Estimated by a model fitted to DFT

formula & space group & case & theory & remark & (0/1−) defect level above the top of the valence band [eV] \\
\hline
monoclinic HfO$_2$ & P2$_1$/c & Li$_\text{i}$-Re$_\text{Hf}$ associate & surrogate HSE06 & shallow levels aren't counted & 4.6 \\